compound & space group & system & functional & remark & result \\
\hline
Mg2Zn3O5 & Pmn2_1 & - & ML-r2SCAN & - & density 4.59 g/cm³ \\
AlSb & P4_2/mnm & - & ML-r²SCAN+rVV10 shifted to the HSE06 gap & - & 589 nm absorption coefficient due to k-conserving transitions 0.6 per μm \\
RbInCo4H6F6 & P-1 & 300 K & ML-r²SCAN+U & - & lattice thermal conductivity (k_L) 1.42 W/mK \\
CoPt5As & P4/mmm & - & ML-r2SCAN & - & DOS at the Fermi level 0.377 per eV per atom \\
TaCo3Ru4 & Im-3m & - & ML-r2SCAN & - & interband imaginary permittivity ε″ at 1 eV 51.7 \\
Er3Ni2Ga4 & C2/m & - & ML-r2SCAN & - & stiffness coefficient c33 162 GPa \\
Cu5RhSe8N4 & Cm & - & ML-HSE06 & - & predicted fundamental gap including spin–orbit effects 0.19 eV \\
Rh(111) on LaB6(111) (calcium hexaboride structure) & - & - & ML-r²SCAN+rVV10 & this method failed a lab check & work of adhesion (capped at twice the metal surface energy) 3.11 J/m^2 \\
Th3MnTl3V2As2N2 & P-1 & - & ML-r2SCAN & - & magnetic transition temperature (MFA) 860 K \\
Cu2B2Te3S & C2 & - & ML-r2SCAN & - & vibrational free energy F_vib at T = 600 K -119 meV per atom \\
Pr23Ir7Tl4 & P63mc & - & ML-r2SCAN & - & V/N 29.7 Å³/atom \\
SrCo4InO7 & P1 & - & ML-r²SCAN+U & - & vibrational free energy F_vib at T = 100 K 54.6 meV per atom \\